Approximate values from a learned model for known or invented materials:

We ran ML-HSE06 + SOC on the junction between GaSb and InAs1−xPx (x = 0.5625), strained to In0.9375Al0.0625As (001) (remark: this method failed a lab check) and found that its electron barrier from the first layer into the second is -0.7 eV. When Ti3Rh on amorphous ZrO2 is calculated with ML-r2SCAN (remark: a learned potential made the glass; this method failed a lab check), the effective work function is 3.8 eV. We ran ML-r2SCAN on the (223) surface of Ir3AgSn4 (space group Cmce) and found that its surface energy is 1.2 J/m². When Ni3AgO (space group Pm-3m, cubic) is calculated with ML-r2SCAN, the estimated band gap is 0.0 eV.